Machine-learning estimates, not calculations

compound; space group; system; functional; remark; result
alpha-alumina; R-3c, #167; yttrium–iron complex (Y_{Al}–Fe_{Al}); estimated HSE06 hybrid DFT; -; complex binding energy for p-type limit, EF = Ev (energy cost of separating the pair) -0.14 eV
α-quartz silica; P3_221, #154; chromium–strontium complex (Cr_{i}–Sr_{Si}); ML-predicted HSE06 hybrid DFT; -; complex binding energy for p-type limit, EF = Ev (energy cost of separating the pair) 0.43 eV
tetragonal strontium titanate; I4/mcm, #140; tellurium diffusing interstitially, +2 charge state; ML-r2SCAN meta-GGA; -; migration barrier 1.24 eV
4H-silicon carbide; P6_3mc, #186; niobium–boron complex (Nb_{C}–B_{Si}); ML-predicted HSE06 hybrid DFT; -; complex binding energy for B_{Si}′ + Nb_{C}^{×} -> (B_{Si}-Nb_{C})′ (energy cost of separating the pair) 1.42 eV
rhombohedral lithium tantalate; R3c, #161; bromine diffusing interstitially, +1 charge state; ML-predicted HSE06 hybrid DFT; -; migration barrier 1.21 eV
alpha-SnO; P4/nmm; Al on Sn's site next to Ba on Sn's site; ML-estimated HSE06 hybrid DFT; -; complex binding energy for neutral pair from neutral constituents (energy cost of separating the pair) 0.18 eV
sphalerite (zinc sulfide); -; nitrogen–calcium complex (N_{S}–Ca_{Zn}); ML-predicted HSE06 hybrid DFT; shallow levels aren't counted; (-/0) charge transition level above the VBM 0.47 eV
cubic indium oxide; -; lithium–chlorine complex (Li_{i}–Cl_{O}); ML-HSE06 hybrid DFT; -; complex binding energy for EF = Ev + Eg/2 (energy cost of separating the pair) -0.29 eV
β-gallium oxide; -; molybdenum–barium complex (Mo_{Ga}–Ba_{Ga}); ML-HSE06 hybrid DFT; shallow levels aren't counted; (0/+) charge transition level above the VBM 2.42 eV
Y3Al5O12; Ia-3d; C migration by the interstitial mechanism, garnet, charge +4; ML-estimated r2SCAN meta-GGA; -; migration barrier 1.56 eV
ZnSe (zinc selenide); -; titanium diffusing interstitially, +2 charge state; surrogate r2SCAN meta-GGA; -; migration barrier 1.22 eV
baddeleyite-type hafnium oxide; -; nickel–indium complex (Ni_{i}–In_{Hf}); ML-HSE06 hybrid DFT; shallow levels aren't counted; (3-/2-) charge transition level above the VBM 5.51 eV
HfZrO4; Pc; Zn on Zr's site next to interstitial Hf, an ordered alloy; surrogate HSE06 hybrid DFT; -; complex binding energy for Zn_{Zr}′′ + Hf_{i}′′ -> (Zn_{Zr}-Hf_{i})′′′′ (energy cost of separating the pair) 0.83 eV
C; Fd-3m; N on C's site next to interstitial Li; ML-HSE06 hybrid DFT; -; complex binding energy for N_{C}^{•} + Li_{i}^{•} -> (N_{C}-Li_{i})^{••} (energy cost of separating the pair) -0.99 eV
baddeleyite (zirconia); -; nitrogen–tungsten complex (N_{i}–W_{Zr}); estimated HSE06 hybrid DFT; shallow levels aren't counted; (-/0) charge transition level below the CBM 1.5 eV
Si (silicon); -; rhenium diffusing interstitially, +1 charge state; estimated r2SCAN meta-GGA; -; migration barrier 1.63 eV